Learned estimates of DFT results for possibly hypothetical materials (not first-principles results):

Calculations on R-3 Zn2SiO4 (21-31) with a Pnma HfSi (110) overlayer, fit 3 with ML-r²SCAN+rVV10 (remark: this method failed a lab check) yield a work of separation of 2.06 J/m².

With ML-r²SCAN+rVV10, we obtain for Fm-3m TiC (100) with a Fd-3m TiW (110) [bcc (110)] overlayer (remark: this method failed a lab check) a work of separation of 4.33 J/m².